Surrogate-model predictions

Formula, Theory, Remark, Ideal work of separation [J/m^2]
Ag(100) (Fm3̄m)/Ag₃Sn(001) (Pmmn) stack, ML-predicted r2SCAN+rVV10, -, 1.94
Co(100) (Fm3̄m)/HfRu(100) (Pm3̄m) stack, ML-predicted r2SCAN+rVV10, -, 4.55
Pm-3n Nb3Au(110) on P-6m2 NbN(10-10), ML-predicted r2SCAN+rVV10, -, 4.29
LaRh(010) (Cmcm)/MgAu(100) (Pm3̄m) stack, ML-predicted r2SCAN+rVV10, -, 2.09
KLaO₂(0001) (R3̄m)/GeS(100) (Pnma) stack, ML-predicted r2SCAN+rVV10, -, 0.19
CoPt(001) (P4/mmm)/ScAl₃(100) (Pm3̄m) stack, ML-predicted r2SCAN+rVV10, -, 4.08
Zr₂InN(0001) (P6₃/mmc)/TiO₂(101) (P4₂/mnm) stack, ML-predicted r2SCAN+rVV10, this method failed a lab check: work of separation, 3.28
PtSb(101̄0) (P6₃/mmc)/AlInP₂(001) (P4̄m2) [zincblende (100)] stack, ML-predicted r2SCAN+rVV10, this method failed a lab check: work of separation, 1.27